| compound | symmetry | method | predicted bandgap [eV] |
|---|---|---|---|
| LiSc3Zr4Tc16 | No. 156 | ML-r2SCAN meta-GGA | 0.00 |
| KCeGdBr12 | No. 13 | ML-HSE06 hybrid DFT | 1.52 |